# Surrogate-model predictions (not calculations)

Compound	Theory	Remark	Result
AgNbO3/PbHfO3 on LaScO3(001)	an ML model of a dielectric-dependent hybrid+SOC	this method failed a lab check	valence band offset of AgNbO$_3$ with respect to PbHfO$_3$ 0.0 eV
junction between PbHf$_{0.25}$Ti$_{0.75}$O$_3$ and CaZr$_{0.75}$Ti$_{0.25}$O$_3$, strained to NdGaO$_3$ (001)	an ML model of a dielectric-dependent hybrid+SOC	this method failed a lab check	valence band offset of PbHf$_{0.25}$Ti$_{0.75}$O$_3$ with respect to CaZr$_{0.75}$Ti$_{0.25}$O$_3$ 1.5 eV
junction between β-Al$_{1.5}$Ga$_{0.5}$O$_3$ and β-Al$_{0.75}$In$_{0.25}$GaO$_3$, strained to β-Ga$_2$O$_3$ (010)	an ML model of a dielectric-dependent hybrid+SOC	this method failed a lab check	valence band offset of β-Al$_{1.5}$Ga$_{0.5}$O$_3$ with respect to β-Al$_{0.75}$In$_{0.25}$GaO$_3$ -0.1 eV
La0.5Bi0.5InO3/AgTaO3 on LaScO3(001)	an ML model of a dielectric-dependent hybrid+SOC	this method failed a lab check	valence band offset of La$_{0.5}$Bi$_{0.5}$InO$_3$ with respect to AgTaO$_3$ 0.0 eV
SrZr0.5Ti0.5O3/PbTiO3 on BaSnO3(001)	an ML model of a dielectric-dependent hybrid+SOC	this method failed a lab check	valence band offset of SrZr$_{0.5}$Ti$_{0.5}$O$_3$ with respect to PbTiO$_3$ -1.1 eV
junction between KTa$_{0.75}$Nb$_{0.25}$O$_3$ and sodium antimonate, strained to GdScO$_3$ (001)	an ML model of a dielectric-dependent hybrid+SOC	this method failed a lab check	valence band offset of KTa$_{0.75}$Nb$_{0.25}$O$_3$ with respect to NaSbO$_3$ 0.5 eV
junction between lead hafnate and SrSn$_{0.25}$Ti$_{0.75}$O$_3$, strained to GdScO$_3$ (001)	an ML model of a dielectric-dependent hybrid+SOC	this method failed a lab check	valence band offset of PbHfO$_3$ with respect to SrSn$_{0.25}$Ti$_{0.75}$O$_3$ 0.9 eV
K0.5Ag0.5TaO3/SrSnO3 on SrTiO3(001)	an ML model of a dielectric-dependent hybrid+SOC	this method failed a lab check	valence band offset of K$_{0.5}$Ag$_{0.5}$TaO$_3$ with respect to SrSnO$_3$ 0.9 eV
junction between PbZr$_{0.75}$Sn$_{0.25}$O$_3$ and LaIn$_{0.25}$Lu$_{0.75}$O$_3$, strained to PrScO$_3$ (001)	an ML model of a dielectric-dependent hybrid+SOC	this method failed a lab check	valence band offset of PbZr$_{0.75}$Sn$_{0.25}$O$_3$ with respect to LaIn$_{0.25}$Lu$_{0.75}$O$_3$ 0.2 eV
junction between Ba$_{0.5}$Pb$_{0.5}$SnO$_3$ and barium stannate, strained to SrZr$_{0.25}$Ti$_{0.75}$O$_3$ (001)	an ML model of a dielectric-dependent hybrid+SOC	this method failed a lab check	valence band offset of Ba$_{0.5}$Pb$_{0.5}$SnO$_3$ with respect to BaSnO$_3$ 0.7 eV
junction between β-Al$_{0.5}$In$_{0.5}$GaO$_3$ and β-Al$_{1.5}$Ga$_{0.5}$O$_3$, strained to β-Al$_{0.5}$In$_{0.25}$Ga$_{1.25}$O$_3$ (001)	an ML model of a dielectric-dependent hybrid+SOC	this method failed a lab check	valence band offset of β-Al$_{0.5}$In$_{0.5}$GaO$_3$ with respect to β-Al$_{1.5}$Ga$_{0.5}$O$_3$ 0.5 eV
junction between potassium metaantimonate and calcium zirconate, strained to Ba$_{0.5}$Pb$_{0.5}$Hf$_{0.75}$Sn$_{0.25}$O$_3$ (001)	an ML model of a dielectric-dependent hybrid+SOC	this method failed a lab check	valence band offset of KSbO$_3$ with respect to CaZrO$_3$ 0.2 eV
junction between β-Al$_{1.25}$Ga$_{0.75}$O$_3$ and β-Al$_{0.75}$In$_{0.5}$Ga$_{0.75}$O$_3$, strained to β-Ga$_2$O$_3$ (−201)	an ML model of a dielectric-dependent hybrid+SOC	this method failed a lab check	valence band offset of β-Al$_{1.25}$Ga$_{0.75}$O$_3$ with respect to β-Al$_{0.75}$In$_{0.5}$Ga$_{0.75}$O$_3$ -0.6 eV
junction between β-In$_{0.25}$Ga$_{1.75}$O$_3$ and β-Al$_{1.25}$In$_{0.5}$Ga$_{0.25}$O$_3$, strained to β-Al$_{0.75}$In$_{0.25}$GaO$_3$ (010)	an ML model of a dielectric-dependent hybrid+SOC	this method failed a lab check	valence band offset of β-In$_{0.25}$Ga$_{1.75}$O$_3$ with respect to β-Al$_{1.25}$In$_{0.5}$Ga$_{0.25}$O$_3$ 0.1 eV
junction between potassium niobate and LaAl$_{0.75}$Y$_{0.25}$O$_3$, strained to NdScO$_3$ (001)	an ML model of a dielectric-dependent hybrid+SOC	this method failed a lab check	valence band offset of KNbO$_3$ with respect to LaAl$_{0.75}$Y$_{0.25}$O$_3$ 0.2 eV
junction between sodium niobate and strontium zirconate, strained to K$_{0.5}$Ag$_{0.5}$NbO$_3$ (001)	an ML model of a dielectric-dependent hybrid+SOC	this method failed a lab check	valence band offset of NaNbO$_3$ with respect to SrZrO$_3$ 0.5 eV
β-Al0.75Ga1.25O3/β-Al1.25Ga0.75O3 on β-Al0.75Ga1.25O3(−201)	an ML model of a dielectric-dependent hybrid+SOC	this method failed a lab check	valence band offset of β-Al$_{0.75}$Ga$_{1.25}$O$_3$ with respect to β-Al$_{1.25}$Ga$_{0.75}$O$_3$ 0.2 eV
SrZr0.25Ge0.75O3/CaZrO3 on SrTiO3(001)	an ML model of a dielectric-dependent hybrid+SOC	this method failed a lab check	valence band offset of SrZr$_{0.25}$Ge$_{0.75}$O$_3$ with respect to CaZrO$_3$ 0.3 eV
junction between PbZr$_{0.25}$Ge$_{0.75}$O$_3$ and potassium tantalate, strained to PrScO$_3$ (001)	an ML model of a dielectric-dependent hybrid+SOC	this method failed a lab check	valence band offset of PbZr$_{0.25}$Ge$_{0.75}$O$_3$ with respect to KTaO$_3$ 0.7 eV
junction between β-In$_{0.5}$Ga$_{1.5}$O$_3$ and β-Al$_{0.25}$In$_{0.25}$Ga$_{1.5}$O$_3$, strained to β-Al$_{0.25}$Ga$_{1.75}$O$_3$ (−201)	an ML model of a dielectric-dependent hybrid+SOC	this method failed a lab check	valence band offset of β-In$_{0.5}$Ga$_{1.5}$O$_3$ with respect to β-Al$_{0.25}$In$_{0.25}$Ga$_{1.5}$O$_3$ 0.2 eV
Sr0.5Pb0.5TiO3/BiScO3 on LaScO3(001)	an ML model of a dielectric-dependent hybrid+SOC	this method failed a lab check	valence band offset of Sr$_{0.5}$Pb$_{0.5}$TiO$_3$ with respect to BiScO$_3$ 0.2 eV
junction between β-Ga$_2$O$_3$ and β-AlSc$_{0.5}$Ga$_{0.5}$O$_3$, strained to β-Ga$_2$O$_3$ (−201)	an ML model of a dielectric-dependent hybrid+SOC	this method failed a lab check	valence band offset of β-Ga$_2$O$_3$ with respect to β-AlSc$_{0.5}$Ga$_{0.5}$O$_3$ 0.2 eV
junction between β-In$_{0.25}$Sc$_{1.75}$O$_3$ and β-Al$_{0.75}$In$_{0.5}$Ga$_{0.75}$O$_3$, strained to β-Ga$_2$O$_3$ (010)	an ML model of a dielectric-dependent hybrid+SOC	this method failed a lab check	valence band offset of β-In$_{0.25}$Sc$_{1.75}$O$_3$ with respect to β-Al$_{0.75}$In$_{0.5}$Ga$_{0.75}$O$_3$ 0.0 eV
junction between β-AlGaO$_3$ and β-AlIn$_{0.25}$Ga$_{0.75}$O$_3$, strained to β-Ga$_2$O$_3$ (−201)	an ML model of a dielectric-dependent hybrid+SOC	this method failed a lab check	valence band offset of β-AlGaO$_3$ with respect to β-AlIn$_{0.25}$Ga$_{0.75}$O$_3$ -0.1 eV